Machine-learning estimates (not first-principles results)

ML-r2SCAN+rVV10 gives the rhenium diboride (11−20)–nickel(001) interface (remark: this method failed a lab check) a metal–substrate work of adhesion W$_a$ (not exceeding 2σ_metal) of 5 J m-2.
ML-r²SCAN predicts that hexagonal Zr$_{12}$TiV in #189 has an imaginary part of the interband dielectric function at 2 eV of 26.
ML-r²SCAN predicts that Fe6PdRu3Au in Pmmm has a Fermi-level DOS including spin-orbit effects of 0.57 per eV per atom.
ML-HSE06 gives a nickel-on-silicon substitution (NiSi) in trigonal Ca$_3$Sc$_3$NbSi$_2$O$_{14}$ in #150 (remark: further charges may be stable) an E$_{CBM}$ - E(+/0) of 4.4 eV.
ML-r²SCAN gives orthorhombic Ca$_2$Cu$_2$In in #65 a modulus of hydrostatic compression of 47 GPa.
ML-r²SCAN predicts that CeZnPN in R-3m has a Fröhlich α (holes) of 0.5.
ML-r²SCAN gives tetragonal BaCu$_8$As$_4$ in #87 a reflectance at 450 nm of 44 %.
ML-r2SCAN+rVV10 predicts that K2SeF6 in Fm-3m (at 300 K) has a constant-volume heat capacity of 2.3 MJ/(m³ K).
ML-r²SCAN predicts that trigonal Pd$_7$Zn in #163 has a lowest plasmon excitation energy of 11 eV.
ML-HSE06 predicts that Zr2RuPtP2 in I-42d has an optical polarizability of 21 Å³ per formula unit.
ML-r²SCAN predicts that orthorhombic Ba$_4$Er$_3$Ag$_{19}$Pb$_3$Se$_{23}$ in #62 has a VB1–VB2 splitting of 0.00 eV.
ML-r²SCAN predicts that monoclinic Sc$_2$TiO$_5$ in #4 has a max. coupling kt² of 0.2 %.
ML-r²SCAN predicts that hexagonal TaCr$_2$C$_2$P in #194 has an E(lowest non-FM order) − E(FM) of -56 meV per magnetic atom.
ML-r²SCAN gives tetragonal Y$_{26}$MnAl$_4$Co$_2$Ir in #111 an optical absorption per unit volume of a small spherical particle in water between 700 and 1350 nm of 5.4 μm²/μm³.
ML-r²SCAN gives hexagonal HfRuC in #189 an imaginary part of the interband dielectric function at 2 eV of 17.
ML-r²SCAN predicts that orthorhombic BiIn$_3$O$_6$ in #29 has a gap to the next-higher conduction band of 0.2 eV.
ML-r²SCAN gives monoclinic Mg$_{11}$CdP$_4$N$_4$ in #8 an estimated logarithmic volume derivative of the minimum direct bandgap of -3.2 eV.
ML-r²SCAN predicts that tetragonal TiPd$_2$Zn in #139 has a cohesive energy including spin-orbit coupling of 4.3 eV atom⁻¹.
ML-r²SCAN predicts that tetragonal Ba$_8$Ge$_5$S in #82 has an A$_U$ of 0.4.
ML-DD-RSH-CAM predicts that Si on Al's site in Ca4Al6O13 in I-43m (remark: further charges may be stable) has an E$_{CBM}$ - E(+/0) of 0.6 eV.
ML-r²SCAN predicts that HfMnGa in P63/mmc has an E(lowest non-FM order) − E(FM) of -11 meV per magnetic atom.
ML-r2SCAN+rVV10 predicts that orthorhombic Ba$_2$CaS$_3$ in #71 has an estimated logarithmic volume derivative of the minimum direct bandgap of 2.0 eV.
ML-r²SCAN predicts that cubic LiPdAg$_2$ in #225 has a vibrational contribution to the free energy at 600 K of -178 meV atom⁻¹.
ML-r²SCAN predicts that tetragonal Li$_2$CaGeSe$_4$ in #121 has an electron m* (∥ c) of 0.4 m₀.